the junction between β-(Al$_{x}$Ga$_{1-x}$)$_{2}$O$_{3}$ (x = 0.625) and β-(Al$_{x}$In$_{1-x}$)$_{2}$O$_{3}$ (x = 0.75), coherently strained to (010)-oriented β-Al$_{0.25}$Ga$_{1.75}$O$_{3}$ was studied in an ML model of a dielectric-dependent hybrid+SOC (remark: this method failed a lab check), where its electron barrier from the first layer into the second equals -0.55 eV.

the junction between CaHfO$_{3}$ and Ba$_{x}$Ca$_{1-x}$HfO$_{3}$ (x = 0.5), coherently strained to (001)-oriented AgNbO$_{3}$ was studied in an ML model of a dielectric-dependent hybrid+SOC (remark: this method failed a lab check), where its electron barrier from the first layer into the second equals -0.77 eV.

Within an ML model of a dielectric-dependent hybrid+SOC, the junction between Ba$_{x}$Ca$_{1-x}$HfO$_{3}$ (x = 0.5) and LaAl$_{x}$Sc$_{1-x}$O$_{3}$ (x = 0.5), coherently strained to (001)-oriented Ba$_{0.5}$Ca$_{0.5}$Zr$_{0.75}$Ti$_{0.25}$O$_{3}$ (remark: this method failed a lab check) is found to have an electron barrier from the first layer into the second of 0.74 eV.

β-Lu2S3/β-Al0.75Ga1.25O3 on β-Al0.75In0.5Ga0.75O3(001) was studied in an ML model of a dielectric-dependent hybrid+SOC (remark: this method failed a lab check), where its electron barrier from the first layer into the second equals 0.25 eV.

the junction between SrSn$_{x}$Ge$_{1-x}$O$_{3}$ (x = 0.75) and Ba$_{x}$Pb$_{1-x}$TiO$_{3}$ (x = 0.5), coherently strained to (001)-oriented GdScO$_{3}$ was studied in an ML model of a dielectric-dependent hybrid+SOC (remark: this method failed a lab check), where its electron barrier from the first layer into the second equals -0.10 eV.

the junction between β-(Al$_{x}$Ga$_{1-x}$)$_{2}$O$_{3}$ (x = 0.25) and β-Al$_{0.25}$In$_{0.25}$Ga$_{1.5}$O$_{3}$, coherently strained to (−201)-oriented β-Al$_{1.25}$Ga$_{0.75}$O$_{3}$ was studied in an ML model of a dielectric-dependent hybrid+SOC (remark: this method failed a lab check), where its electron barrier from the first layer into the second equals -0.33 eV.

Within an ML model of a dielectric-dependent hybrid+SOC, the junction between LaYO$_{3}$ and PbZr$_{x}$Sn$_{1-x}$O$_{3}$ (x = 0.75), coherently strained to (001)-oriented PbTiO$_{3}$ (remark: this method failed a lab check) is found to have an electron barrier from the first layer into the second of -3.07 eV.

the junction between Ba$_{0.5}$Ca$_{0.5}$Hf$_{0.25}$Sn$_{0.75}$O$_{3}$ and LaScO$_{3}$, coherently strained to (001)-oriented NdScO$_{3}$ was studied in an ML model of a dielectric-dependent hybrid+SOC (remark: this method failed a lab check), where its electron barrier from the first layer into the second equals 1.80 eV.

the junction between β-(Al$_{x}$Ga$_{1-x}$)$_{2}$O$_{3}$ (x = 0.25) and β-AlIn$_{x}$Ga$_{1-x}$O$_{3}$ (x = 0.5), coherently strained to (010)-oriented β-Ga$_{2}$O$_{3}$ was studied in an ML model of a dielectric-dependent hybrid+SOC (remark: this method failed a lab check), where its electron barrier from the first layer into the second equals -0.44 eV.

the junction between KNbO$_{3}$ and BaHf$_{x}$Sn$_{1-x}$O$_{3}$ (x = 0.5), coherently strained to (001)-oriented K$_{0.5}$Ag$_{0.5}$NbO$_{3}$ was studied in an ML model of a dielectric-dependent hybrid+SOC (remark: this method failed a lab check), where its electron barrier from the first layer into the second equals 3.55 eV.

the junction between BaSnO$_{3}$ and KNbO$_{3}$, coherently strained to (001)-oriented CaZrO$_{3}$ was studied in an ML model of a dielectric-dependent hybrid+SOC (remark: this method failed a lab check), where its electron barrier from the first layer into the second equals -0.09 eV.

Ba0.5Pb0.5TiO3/LaGa0.25Sc0.75O3 on Ca0.5Pb0.5SnO3(001) was studied in an ML model of a dielectric-dependent hybrid+SOC (remark: this method failed a lab check), where its electron barrier from the first layer into the second equals 3.00 eV.

the junction between LaGaO$_{3}$ and CaSnO$_{3}$, coherently strained to (001)-oriented LaAlO$_{3}$ was studied in an ML model of a dielectric-dependent hybrid+SOC (remark: this method failed a lab check), where its electron barrier from the first layer into the second equals -1.02 eV.

the junction between β-Bi$_{1.25}$In$_{0.25}$Y$_{0.5}$O$_{3}$ and β-Al$_{0.75}$In$_{0.5}$Ga$_{0.75}$O$_{3}$, coherently strained to (−201)-oriented β-Ga$_{2}$O$_{3}$ was studied in an ML model of a dielectric-dependent hybrid+SOC (remark: this method failed a lab check), where its electron barrier from the first layer into the second equals 0.32 eV.

the junction between β-Al$_{x}$In$_{1-x}$GaO$_{3}$ (x = 0.75) and β-Al$_{x}$In$_{1-x}$GaO$_{3}$ (x = 0.5), coherently strained to (001)-oriented β-Al$_{1.25}$Ga$_{0.75}$O$_{3}$ was studied in an ML model of a dielectric-dependent hybrid+SOC (remark: this method failed a lab check), where its electron barrier from the first layer into the second equals -0.55 eV.

the junction between β-Al$_{0.25}$In$_{0.5}$Ga$_{1.25}$O$_{3}$ and β-(Al$_{x}$Ga$_{1-x}$)$_{2}$O$_{3}$ (x = 0.125), coherently strained to (−201)-oriented β-Ga$_{2}$O$_{3}$ was studied in an ML model of a dielectric-dependent hybrid+SOC (remark: this method failed a lab check), where its electron barrier from the first layer into the second equals 0.22 eV.

the junction between PbHf$_{x}$Sn$_{1-x}$O$_{3}$ (x = 0.25) and LaScO$_{3}$, coherently strained to (001)-oriented PbSnO$_{3}$ was studied in an ML model of a dielectric-dependent hybrid+SOC (remark: this method failed a lab check), where its electron barrier from the first layer into the second equals 1.97 eV.

the junction between YScO$_{3}$ and BiInO$_{3}$, coherently strained to (001)-oriented LaScO$_{3}$ was studied in an ML model of a dielectric-dependent hybrid+SOC (remark: this method failed a lab check), where its electron barrier from the first layer into the second equals -2.05 eV.

β-Al1.5In0.5O3/β-Al0.5In0.25Ga1.25O3 on β-In0.25Ga1.75O3(−201) was studied in an ML model of a dielectric-dependent hybrid+SOC (remark: this method failed a lab check), where its electron barrier from the first layer into the second equals -0.74 eV.

Within an ML model of a dielectric-dependent hybrid+SOC, the junction between β-Ga$_{2}$O$_{3}$ and β-(In$_{x}$Ga$_{1-x}$)$_{2}$O$_{3}$ (x = 0.25), coherently strained to (010)-oriented β-Ga$_{2}$O$_{3}$ (remark: this method failed a lab check) is found to have an electron barrier from the first layer into the second of -0.51 eV.

Within an ML model of a dielectric-dependent hybrid+SOC, AgTa0.25Sb0.75O3/K0.5Na0.5TaO3 on KNbO3(001) (remark: this method failed a lab check) is found to have an electron barrier from the first layer into the second of 1.23 eV.

the junction between β-Ga$_{2}$O$_{3}$ and β-(Al$_{x}$In$_{1-x}$)$_{2}$O$_{3}$ (x = 0.625), coherently strained to (−201)-oriented β-Al$_{0.5}$Ga$_{1.5}$O$_{3}$ was studied in an ML model of a dielectric-dependent hybrid+SOC (remark: this method failed a lab check), where its electron barrier from the first layer into the second equals 0.57 eV.

Within an ML model of a dielectric-dependent hybrid+SOC, the junction between PbTiO$_{3}$ and KNbO$_{3}$, coherently strained to (001)-oriented SrSnO$_{3}$ (remark: this method failed a lab check) is found to have an electron barrier from the first layer into the second of -0.40 eV.

β-Al0.5In0.5GaO3/β-Al0.5Ga1.5O3 on β-Ga2O3(001) was studied in an ML model of a dielectric-dependent hybrid+SOC (remark: this method failed a lab check), where its electron barrier from the first layer into the second equals 0.41 eV.

Within an ML model of a dielectric-dependent hybrid+SOC, the junction between BaHf$_{x}$Ti$_{1-x}$O$_{3}$ (x = 0.25) and BaSnO$_{3}$, coherently strained to (001)-oriented SrSnO$_{3}$ (remark: this method failed a lab check) is found to have an electron barrier from the first layer into the second of -0.57 eV.

the junction between PbZr$_{x}$Ti$_{1-x}$O$_{3}$ (x = 0.75) and Sr$_{x}$Pb$_{1-x}$HfO$_{3}$ (x = 0.5), coherently strained to (001)-oriented PbZr$_{0.75}$Ti$_{0.25}$O$_{3}$ was studied in an ML model of a dielectric-dependent hybrid+SOC (remark: this method failed a lab check), where its electron barrier from the first layer into the second equals 0.92 eV.

the junction between β-AlIn$_{x}$Ga$_{1-x}$O$_{3}$ (x = 0.5) and β-Al$_{0.75}$In$_{0.5}$Ga$_{0.75}$O$_{3}$, coherently strained to (001)-oriented β-In$_{0.5}$Ga$_{1.5}$O$_{3}$ was studied in an ML model of a dielectric-dependent hybrid+SOC (remark: this method failed a lab check), where its electron barrier from the first layer into the second equals -0.06 eV.

Within an ML model of a dielectric-dependent hybrid+SOC, the junction between β-(Al$_{x}$In$_{1-x}$)$_{2}$O$_{3}$ (x = 0.75) and β-AlIn$_{x}$Ga$_{1-x}$O$_{3}$ (x = 0.25), coherently strained to (010)-oriented β-Al$_{0.5}$In$_{0.25}$Ga$_{1.25}$O$_{3}$ (remark: this method failed a lab check) is found to have an electron barrier from the first layer into the second of -0.20 eV.

Within an ML model of a dielectric-dependent hybrid+SOC, the junction between β-Al$_{0.75}$In$_{0.5}$Ga$_{0.75}$O$_{3}$ and β-(Al$_{x}$In$_{1-x}$)$_{2}$O$_{3}$ (x = 0.75), coherently strained to (010)-oriented β-Al$_{0.25}$Ga$_{1.75}$O$_{3}$ (remark: this method failed a lab check) is found to have an electron barrier from the first layer into the second of 0.90 eV.

Within an ML model of a dielectric-dependent hybrid+SOC, the junction between β-Al$_{x}$In$_{1-x}$GaO$_{3}$ (x = 0.5) and β-(In$_{x}$Ga$_{1-x}$)$_{2}$O$_{3}$ (x = 0.125), coherently strained to (001)-oriented β-Al$_{0.5}$Ga$_{1.5}$O$_{3}$ (remark: this method failed a lab check) is found to have an electron barrier from the first layer into the second of -0.10 eV.

the junction between β-Ga$_{2}$O$_{3}$ and β-(Al$_{x}$In$_{1-x}$)$_{2}$O$_{3}$ (x = 0.75), coherently strained to (010)-oriented β-Al$_{0.25}$Ga$_{1.75}$O$_{3}$ was studied in an ML model of a dielectric-dependent hybrid+SOC (remark: this method failed a lab check), where its electron barrier from the first layer into the second equals 0.79 eV.

the junction between Ca$_{0.5}$Pb$_{0.5}$Zr$_{0.75}$Sn$_{0.25}$O$_{3}$ and CaHfO$_{3}$, coherently strained to (001)-oriented NdScO$_{3}$ was studied in an ML model of a dielectric-dependent hybrid+SOC (remark: this method failed a lab check), where its electron barrier from the first layer into the second equals 0.90 eV.